Calculated results with some random noise added

monoclinic HfO2 (space group P21/c), Sn on Hf's site next to a vacancy of O | approximate HSE06 | binding energy for neutral pair from neutral constituents (energy released on pairing) 1.81 eV
zincblende indium monophosphide (space group F-43m), defect pair of phosphorus-site carbon and indium-site beryllium | approximate HSE06 (remark: Be_In–C_P(+3) has rearranged away from the named sites) | binding energy for Fermi level at the valence band maximum (energy released on pairing) 1.01 eV